Surrogate-model predictions

Q: What does ML-predicted r2SCAN+rVV10 give for a SmRh (110)/Ca3SiO (100) junction (remark: this method failed a lab check: work of separation)?
A: The W_sep is 1.3 J m-2.

Task: estimate the ML-predicted r2SCAN+rVV10 result for P-62m CaAgAs(0001) on R-3m RbNdS2(0001).
Answer: W_sep 0.7 J m-2

Task: estimate the ML-predicted r2SCAN+rVV10 result for a TaB (010)/ScPtSb (110) junction (remark: this method failed a lab check: work of separation).
Answer: W_sep 3.2 J m-2

Task: estimate the ML-predicted r2SCAN+rVV10 result for a LaNi2 (110)/Rb2PtCl6 (100) junction (remark: this method failed a lab check: work of separation).
Answer: W_sep 1.5 J m-2